Estimated by a model fitted to DFT

cubic HfC(100) on a fcc Co(111) substrate | estimated r2SCAN+rVV10 | work of separation: 2.94 J/m²
AgMg(110)/YSi(010) interface | estimated r2SCAN+rVV10 (remark: this method has passed no lab check, and failed one on pairs that react) | work of separation: 1.54 J/m²
Pd(001) on ZnTiO3(10−14) (ilmenite structure) | estimated r2SCAN+rVV10 (remark: this method failed a lab check: a work of adhesion's change between two substrates) | work of separation: 1.24 J/m²
pyrochlore Bi₂Ru₂O₇(111) on an orthorhombic BaPbO₃(110) substrate | estimated r2SCAN+rVV10 (remark: this method failed a lab check: work of separation) | work of separation: 1.72 J/m²